Estimates for ideal, clean interfaces

ML-predicted r2SCAN+rVV10 predicts that CuTe(001) on rhombohedral LaAlO<sub>3</sub>(01-12) (remark: this method failed a lab check: work of separation) has a work of separation of 0.32 J/m². ML-predicted r2SCAN+rVV10 gives P-3m1 Ta2C(01-11) on Pm-3m HfRu(110) a work of separation of 3.95 J/m². ML-predicted r2SCAN+rVV10 predicts that the CoSi(110) (FeSi type)–Bi(0001) interface (remark: this method has passed no lab check, and failed one on pairs that react) has a work of separation of 0.81 J/m². ML-predicted r2SCAN+rVV10 predicts that PdAs<sub>2</sub>(110) on TaSe<sub>3</sub>(001) has a work of separation of 0.67 J/m². ML-predicted r2SCAN+rVV10 gives IrGe(001) on Hf(0001) a work of separation of 4.43 J/m². ML-predicted r2SCAN+rVV10 predicts that the Mo-terminated MoB<sub>2</sub>(0001) (rhombohedral MoB<sub>2</sub> type)–La(111) interface (remark: this method has passed no lab check, and failed one on pairs that react) has a work of separation of 2.99 J/m². ML-predicted r2SCAN+rVV10 predicts that CoAl(110) on Ca-ended CaTiO3(010) (orthorhombic perovskite structure) (remark: this method failed a lab check: a work of adhesion's change between two substrates) has a work of separation of 0.94 J/m². ML-predicted r2SCAN+rVV10 gives Fm-3m ThN(100) on P21/c NdSe2(100) (remark: this method failed a lab check: work of separation) a work of separation of 1.51 J/m².